Properties predicted by machine learning for materials that may not exist (not first-principles results).

With ML-r²SCAN, we obtain for CaGa2O4 [Cm] a second-order elastic constant C44 of 43.5 GPa.

With ML-r²SCAN+rVV10, we obtain for Sc4B4Br5 [C2/m] a second-order elastic constant C44 of 15.8 GPa.

With ML-r²SCAN, we obtain for Eu2SiO3Br2 [I4/m] a second-order elastic constant C44 of 18.9 GPa.

With ML-r²SCAN, we obtain for Cu2MgSiSe2Po2 [C2] a second-order elastic constant C44 of 26.8 GPa.

With ML-r²SCAN, we obtain for Ba2RhPt3Ga4 [P-4m2] a second-order elastic constant C44 of 36.4 GPa.

With ML-r²SCAN, we obtain for Ti6ZnRh [Pm-3] a second-order elastic constant C44 of 36.3 GPa.

Calculations on Zn3Ga5Cu6Ag3Ge6 [I4/m] with ML-r²SCAN yield a second-order elastic constant C44 of 23.0 GPa.

With ML-r²SCAN, we obtain for Pd6Cu5Al [Cmmm] a second-order elastic constant C44 of 97.3 GPa.

With ML-r²SCAN, we obtain for La6SiSc2 [P-62m] a second-order elastic constant C44 of 21.1 GPa.

Calculations on Al24GeBi3Au8 [Immm] with ML-r²SCAN yield a second-order elastic constant C44 of 40.0 GPa.

Calculations on Cr4TaRh2 [P-1] with ML-r²SCAN yield a second-order elastic constant C44 of 91.7 GPa.

Calculations on Sc7TiAl4N4 [P4mm] with ML-r²SCAN yield a second-order elastic constant C44 of 98.7 GPa.

With ML-r²SCAN, we obtain for Ba21Sr6PuCu2 [Fd-3m] a second-order elastic constant C44 of 8.3 GPa.

Calculations on Ba5Te6 [R3] with ML-r²SCAN+rVV10 yield a second-order elastic constant C44 of 13.9 GPa.

Calculations on Tm2Zr3Al5GaSn6 [Cmmm] with ML-r²SCAN yield a second-order elastic constant C44 of 54.5 GPa.

Calculations on MgZr2CrFeCuPt2 [P4mm] with ML-r²SCAN yield a second-order elastic constant C44 of 66.3 GPa.